Values estimated by a neural network:

ML-DFT-HSE06 run on K4ZrSe4 [P21/c] finished: predicted Eg = 3.5 eV
ML-r2SCAN+rVV10 run on non-crystalline HfO2-ZnO (molar ratio 60:40) (remark: a learned potential made the glass) finished: formation energy = -3.1 eV/atom